formula  symmetry  case  functional  remark  charge-state transition level (+/0) referenced to the VBM [eV]
MgCdTe2  Pmn21  interstitial Te  ML-hybrid DFT (HSE06)  further charges may be stable  0.33
ordered Ga$_{0.75}$Al$_{0.25}$N  P$\bar{4}$3m  Ho incorporated on the Ga sublattice ($\mathrm{Ho_{Ga}}$)  ML-r²SCAN with HSE06 band edges  further charges may be stable; 4f levels left out  0.17
BaRhAsO$_{6}$  P312  As on the Rh site ($\mathrm{As_{Rh}}$)  ML-hybrid DFT (HSE06)  further charges may be stable  0.55
LuBe$_{3}$I$_{7}$O$_{19}$  Pmm2  F incorporated on the O sublattice ($\mathrm{F_{O}}$)  ML-hybrid DFT (HSE06)  further charges may be stable  2.11
BaMn$_{2}$(Bi$_{2}$O$_{7}$)$_{2}$  P$\bar{1}$  F incorporated on the O sublattice ($\mathrm{F_{O}}$)  ML-r²SCAN with HSE06 band edges  further charges may be stable  1.46
Ag$_{2}$CdSnSe$_{2}$S$_{2}$  Fmm2  Sr incorporated on the Ag sublattice ($\mathrm{Sr_{Ag}}$)  ML-hybrid DFT (HSE06)  further charges may be stable  0.89
ordered In$_{1.5}$Ga$_{0.5}$O$_{3}$  Cmc2$_{1}$  O vacancy defect ($\mathrm{Vac_{O}}$)  ML-DD-RSH-CAM  further charges may be stable  3.52
CuAsO$_{4}$  C2/m  Y incorporated on the Cu sublattice ($\mathrm{Y_{Cu}}$)  ML-r²SCAN+rVV10 with HSE06 band edges  further charges may be stable  0.93